# Output of a DFT surrogate for known or invented materials (not calculations)

compound; space group; system; theory; defect formation energy [eV]
As1 Cu1 F5; P21, monoclinic; V_F^{×} defect, F-rich; ML-r2SCAN meta-GGA; 3.22
Rb4TiSe4; P42/nmc; neutral Se vacancy, Se-rich; ML-r2SCAN+rVV10; 4.33
Ac1 O1 P1 Zn1; P4/nmm, tetragonal; V_Zn^{×} defect, Zn-rich; ML-r2SCAN meta-GGA; 2.00
RbAgSe4; P212121; neutral Se vacancy, Se-rich; ML-r2SCAN+rVV10; 0.73
Al1 C1 Y2; P63/mmc, hexagonal; V_Al^{×} defect, Al-rich; ML-r2SCAN meta-GGA; 1.05
Ca7 O24 Sr1 Ti8; I4mm, tetragonal; V_Sr^{×} defect, Sr-rich; ML-r2SCAN meta-GGA; 9.55
Hf2 O6 Zr1; Pca21, orthorhombic; V_O^{×} defect, O-rich; ML-r2SCAN meta-GGA; 6.57
Ba2 Ca1 Ir1 O6; C2/m, monoclinic; V_Ir^{×} defect, Ir-rich; ML-r2SCAN meta-GGA; 8.89